Estimates for ideal, clean interfaces

- Re(0001)/ThO2(111) interface: estimated r2SCAN+rVV10 (remark: this method failed a lab check: a work of adhesion's change between two substrates) work of separation 1.23 J/m2
- Al(001) on VN(110) (rock salt structure): estimated r2SCAN+rVV10 (remark: this method has passed no lab check, and failed one on pairs that react) work of separation 2.7 J/m2
- Mg(0001)/polar orthorhombic hafnia-type ZrO2(110) interface: estimated r2SCAN+rVV10 (remark: this method failed a lab check: a work of adhesion's change between two substrates) work of separation 1.12 J/m2
- I4/mmm La2BiO2(101) with a Pnnm Pd2B(110) overlayer: estimated r2SCAN+rVV10 work of separation 1.66 J/m2